Values estimated by a neural network (not first-principles results):

Calculations on a fluorine-on-selenium substitution in GeSe3Si [C2/m, no. 12] (under the most favorable growth conditions for the defect) with ML-r2SCAN+rVV10 with HSE06 band edges (remark: further charges may be stable) yield a formation energy with Fermi level in mid gap of 1.1 eV.

Calculations on interstitial V in IrSbS [Pbca] (in the growth that favours it most) with ML-r2SCAN with HSE06 band edges (remark: further charges may be stable) yield a formation energy with Fermi level in mid gap of 3.0 eV.

With ML-r2SCAN with HSE06 band edges, we obtain for interstitial Mg in Cu2BeSnS4 [I-42m] (in the growth that favours it most) (remark: further charges may be stable) a formation energy with Fermi level in mid gap of 2.8 eV.

With an ML model of the study of a defect (r2SCAN, against HSE06's band edges), we obtain for interstitial B in Cu2CdSiSe4 [Pmn21] (remark: further charges may be stable) a defect's formation energy in mid-gap, under the growth that favours it of 3.4 eV.

Calculations on a vanadium-on-gallium substitution in CsGa5Te8 [I-4m2, no. 119] (under the most favorable growth conditions for the defect) with ML-r2SCAN+rVV10 with HSE06 band edges (remark: further charges may be stable) yield a formation energy with Fermi level in mid gap of 0.7 eV.

With ML-r2SCAN with HSE06 band edges, we obtain for a nitrogen-site vacancy in Ba4C2MgN6 [Fddd, no. 70] (under the most favorable growth conditions for the defect) (remark: further charges may be stable) a formation energy with Fermi level in mid gap of -0.1 eV.

With ML-r2SCAN with HSE06 band edges, we obtain for Be on B's site in Mg3BN3 [P63/mmc] (in the growth that favours it most) (remark: further charges may be stable) a formation energy with Fermi level in mid gap of 1.3 eV.

With ML-r2SCAN with HSE06 band edges, we obtain for tellurium on the mercury site in Be2HgTe3 [Cc, no. 9] (under the most favorable growth conditions for the defect) (remark: further charges may be stable) a formation energy with Fermi level in mid gap of 1.9 eV.

Calculations on interstitial zirconium in BaS3Zr [Pnma, no. 62] (under the most favorable growth conditions for the defect) with ML-r2SCAN+rVV10 with HSE06 band edges (remark: further charges may be stable) yield a formation energy with Fermi level in mid gap of -0.9 eV.

With ML-r2SCAN with HSE06 band edges, we obtain for interstitial oxygen in strontium selenate [Cmcm, no. 63] (under the most favorable growth conditions for the defect) (remark: further charges may be stable) a formation energy with Fermi level in mid gap of 2.9 eV.

Calculations on a fluorine-on-selenium substitution in magnesium selenide [F-43m, no. 216] (under the most favorable growth conditions for the defect) with ML-r2SCAN+rVV10 with HSE06 band edges (remark: further charges may be stable) yield a formation energy with Fermi level in mid gap of 1.0 eV.

With ML-r2SCAN with HSE06 band edges, we obtain for a hafnium-on-zirconium substitution in cubic zirconium(IV) molybdate [P213, no. 198] (under the most favorable growth conditions for the defect) (remark: further charges may be stable) a formation energy with Fermi level in mid gap of 0.0 eV.

With ML-r2SCAN with HSE06 band edges, we obtain for Se on S's site in AgBiS2 [R-3m] (in the growth that favours it most) (remark: further charges may be stable) a formation energy with Fermi level in mid gap of 0.2 eV.

With ML-r2SCAN+rVV10 with HSE06 band edges, we obtain for a fluorine-on-phosphorus substitution in AlK3Na2P4Sn [Cmce, no. 64] (under the most favorable growth conditions for the defect) (remark: further charges may be stable) a formation energy with Fermi level in mid gap of 1.3 eV.

With ML-r2SCAN with HSE06 band edges, we obtain for interstitial oxygen in O8Si3Tc [P3221, no. 154] (under the most favorable growth conditions for the defect) (remark: further charges may be stable) a formation energy with Fermi level in mid gap of 2.9 eV.

With an ML model of the study of a defect (r2SCAN+rVV10, against HSE06's band edges), we obtain for a fluorine-on-sulfur substitution in AuS2Y [R-3m, no. 166] (remark: further charges may be stable) a defect's formation energy in mid-gap, under the growth that favours it of 2.0 eV.

With ML-r2SCAN+rVV10 with HSE06 band edges, we obtain for a nitrogen-on-arsenic substitution in ordered InAs0.875P0.125 [F-43m, no. 216] (under the most favorable growth conditions for the defect) (remark: further charges may be stable) a formation energy with Fermi level in mid gap of 1.8 eV.

With ML-r2SCAN with HSE06 band edges, we obtain for interstitial Se in RbMgScSe3 [P21/m] (in the growth that favours it most) (remark: further charges may be stable) a formation energy with Fermi level in mid gap of 1.1 eV.

Calculations on a nitrogen-site vacancy in Mg2NNbO5Sn [P1, no. 1] with an ML model of the study of a defect (r2SCAN, against HSE06's band edges) (remark: further charges may be stable) yield a defect's formation energy in mid-gap, under the growth that favours it of 1.4 eV.

With ML-r2SCAN with HSE06 band edges, we obtain for a mercury-site vacancy in CaHg3Se4 [P-43m, no. 215] (under the most favorable growth conditions for the defect) (remark: further charges may be stable) a formation energy with Fermi level in mid gap of 1.5 eV.

Calculations on Mg on N's site in MoN2 [P-6m2] with an ML model of the study of a defect (r2SCAN, against HSE06's band edges) (remark: further charges may be stable) yield a defect's formation energy in mid-gap, under the growth that favours it of 5.6 eV.

Calculations on barium on the tin site in AsBaPSn [I212121, no. 24] (under the most favorable growth conditions for the defect) with ML-r2SCAN+rVV10 with HSE06 band edges (remark: further charges may be stable) yield a formation energy with Fermi level in mid gap of 2.7 eV.

With an ML model of the study of a defect (r2SCAN, against HSE06's band edges), we obtain for a platinum-on-aluminum substitution in AlAsGaP [R3m, no. 160] (remark: further charges may be stable) a defect's formation energy in mid-gap, under the growth that favours it of 2.8 eV.

With an ML model of the study of a defect (r2SCAN, against HSE06's band edges), we obtain for a manganese-on-aluminum substitution in ordered Ga0.25Al0.75N [Pm, no. 6] (remark: further charges may be stable) a defect's formation energy in mid-gap, under the growth that favours it of 1.5 eV.

Calculations on Cr on Sn's site in BeCdSn2As4 [I-4] (in the growth that favours it most) with ML-r2SCAN+rVV10 with HSE06 band edges (remark: further charges may be stable) yield a formation energy with Fermi level in mid gap of 1.3 eV.

Calculations on a ruthenium-on-carbon substitution in carborundum [Pnnm, no. 58] (under the most favorable growth conditions for the defect) with ML-r2SCAN with HSE06 band edges (remark: further charges may be stable) yield a formation energy with Fermi level in mid gap of 4.9 eV.

Calculations on a tantalum-site vacancy in yttrium orthotantalate [I41/amd, no. 141] (under the most favorable growth conditions for the defect) with ML-r2SCAN with HSE06 band edges (remark: further charges may be stable) yield a formation energy with Fermi level in mid gap of 5.4 eV.

Calculations on substitutional phosphorus in elemental silicon [Cmcm, no. 63] (under the most favorable growth conditions for the defect) with ML-r2SCAN with HSE06 band edges (remark: further charges may be stable) yield a formation energy with Fermi level in mid gap of 0.3 eV.

Calculations on an interstitial silicon atom in Ba3F10Hf [Cmcm, no. 63] (under the most favorable growth conditions for the defect) with ML-r2SCAN with HSE06 band edges (remark: further charges may be stable) yield a formation energy with Fermi level in mid gap of 0.8 eV.

With ML-r2SCAN+rVV10 with HSE06 band edges, we obtain for Sb on Sn's site in Ag2SnSe2S [Cmc21] (in the growth that favours it most) (remark: further charges may be stable) a formation energy with Fermi level in mid gap of 0.5 eV.

Calculations on a strontium-on-silver substitution in AgCu2PSe4 [I-42m, no. 121] (under the most favorable growth conditions for the defect) with ML-r2SCAN with HSE06 band edges (remark: further charges may be stable) yield a formation energy with Fermi level in mid gap of 1.8 eV.

With an ML model of the study of a defect (r2SCAN, against HSE06's band edges), we obtain for an interstitial nickel atom in barium metatitanate [R3m, no. 160] (remark: further charges may be stable) a defect's formation energy in mid-gap, under the growth that favours it of 2.3 eV.